Values estimated by a neural network for known or invented materials:

Task: estimate the ML-r²SCAN result for Sc3Cu7B2 in R-3m.
Answer: lowest plasmon energy ħω_pl 13.3 eV

Q: What does ML-r²SCAN give for LaNiRh in P-62m?
A: The interband contribution to ε_2 at 2 eV is 25.5.

Q: What does ML-r²SCAN give for Y3ScCBi2 in Immm?
A: The elastic constant C12 is 32 GPa.

Q: What does ML-r2SCAN+rVV10 shifted to the HSE06 gap give for C5H4Br2S4 in P21/c?
A: The direct optical absorption onset E_onset at 1 μm⁻¹ is 2.97 eV.

Task: estimate the ML-r2SCAN+rVV10 result for KCdSbTe3 in P21/m.
Answer: Young's modulus of elasticity 31.3 GPa

Task: estimate the ML-r2SCAN+U shifted to the HSE06 gap result for UYO4 in No. 141.
Answer: Abbe number V_d 18.5

Task: estimate the ML-r²SCAN result for Ba3Pd4Sb4 in Immm.
Answer: longitudinal speed of sound 3.69 km/s

Task: estimate the ML-r2SCAN+rVV10 result for I2H8Cl3MnN in P21/c.
Answer: speed of sound (transverse waves) 1.47 km/s

Task: estimate the ML-r²SCAN result for BaEu4O5 in No. 87.
Answer: DOS at E_F 0.382 per eV per atom

Task: estimate the ML-r²SCAN result for Zr2TiRh2Au3 in No. 38.
Answer: average interband ε₂ between 800 and 2500 nm 36.6

Q: What does ML-r2SCAN+rVV10 give for TiN (100) on an As2Te3 (100) substrate?
A: The shortest interatomic distance across the interface is 2.83 Å.

Task: estimate the ML-r2SCAN+rVV10 result for Tl2Cu2SnS4 in No. 42.
Answer: frequency of the highest longitudinal optical (LO) mode at the Γ point 348 cm-1